Estimates for ideal, clean interfaces

surrogate r²SCAN+rVV10 run on B2 TlCl (100) deposited on cubic Si (110) finished: work of separation per unit area = 0.4 J m⁻²
surrogate r²SCAN+rVV10 run on orthorhombic ScGe (001) deposited on t-HfO2 (001) (remark: this method failed a lab check: work of separation) finished: work of separation per unit area = 1.55 J m⁻²
surrogate r²SCAN+rVV10 run on NaCl-type ErAs (100) deposited on cubic TiW (111) [bcc (111)] finished: work of separation per unit area = 2.5 J m⁻²
surrogate r²SCAN+rVV10 run on I4/mmm Gd2BiO2(103) on P-3m1 BaMg2P2(0001) (remark: this method failed a lab check: work of separation) finished: work of separation per unit area = 0.9 J m⁻²
surrogate r²SCAN+rVV10 run on tetragonal Hf3Te2 (001) deposited on cubic HfO2 (111) (remark: this method failed a lab check: work of separation) finished: work of separation per unit area = 0.36 J m⁻²
surrogate r²SCAN+rVV10 run on hexagonal YCu5 (11-21) deposited on cubic Ir (100) finished: work of separation per unit area = 4.59 J m⁻²
surrogate r²SCAN+rVV10 run on N-terminated ε-TaN-type TaN (11−21) with a Ce (111) overlayer (remark: this method has passed no lab check, and failed one on pairs that react) finished: interface separation energy = 3.68 J m⁻²
surrogate r²SCAN+rVV10 run on P63/mmc Lu(10-10) on R-3m RbNdSe2(0001) (remark: this method failed a lab check: work of separation) finished: work of separation per unit area = 0.31 J m⁻²
surrogate r²SCAN+rVV10 run on tetragonal BaNb4O6 (001) deposited on cubic TaIr3 (110) finished: work of separation per unit area = 2.03 J m⁻²
surrogate r²SCAN+rVV10 run on cementite-type Cr3C (011) deposited on orthorhombic PdSi (101) finished: work of separation per unit area = 3.5 J m⁻²
surrogate r²SCAN+rVV10 run on Pnma SrNbO3(100) on I4/mcm Cr5B3(001) finished: work of separation per unit area = 3.02 J m⁻²
surrogate r²SCAN+rVV10 run on C2/c Bi2Se3O10(100) on R-3m NaLuS2(10-14) finished: work of separation per unit area = 0.7 J m⁻²
surrogate r²SCAN+rVV10 run on cubic ScPt (110) deposited on tetragonal NiF2 (100) (remark: this method failed a lab check: work of separation) finished: work of separation per unit area = 1.13 J m⁻²
surrogate r²SCAN+rVV10 run on Ti-terminated Ti2GaC (0001) with a Sc (0001) overlayer (remark: this method has passed no lab check, and failed one on pairs that react) finished: interface separation energy = 3.24 J m⁻²
surrogate r²SCAN+rVV10 run on Mn5Si3-type Y5Si3 (10-10) deposited on cubic TmAu (110) finished: work of separation per unit area = 2.45 J m⁻²
surrogate r²SCAN+rVV10 run on S-terminated Ti2SC (0001) with a Co (0001) overlayer (remark: this method has passed no lab check, and failed one on pairs that react) finished: interface separation energy = 2.09 J m⁻²